Task: estimate the ML-r2SCAN+rVV10 result for K(110) on top of CoSi(001) (remark: this method failed a lab check).
Answer: separation work 1.15 J m-2

Task: estimate the ML-r2SCAN+rVV10 result for Ru(0001) on top of B-terminated NbB2(0001) (remark: this method failed a lab check).
Answer: separation work 4.94 J m-2

Q: What does ML-r2SCAN+rVV10 give for Nb(110) on top of Ta2O5(100) (remark: this method failed a lab check)?
A: The separation work is 2.40 J m-2.

Q: What does ML-r2SCAN+rVV10 give for Rh(001) on top of MoN(0001) (remark: this method failed a lab check)?
A: The separation work is 3.95 J m-2.

Task: estimate the ML-r2SCAN+rVV10 result for NiAl(110) on HfGeO4(001) (scheelite structure) (remark: this method failed a lab check).
Answer: separation work 1.05 J m-2

Q: What does ML-r2SCAN+rVV10 give for Co(0001) on top of ZrN(110) (remark: this method failed a lab check)?
A: The separation work is 3.41 J m-2.

Task: estimate the ML-r2SCAN+rVV10 result for Au(111) on top of CaMoO4(001) (remark: this method failed a lab check).
Answer: separation work 0.45 J m-2

Task: estimate the ML-r2SCAN+rVV10 result for Mo(110) on top of Ti-terminated Ti2AlC(0001) (remark: this method failed a lab check).
Answer: separation work 5.19 J m-2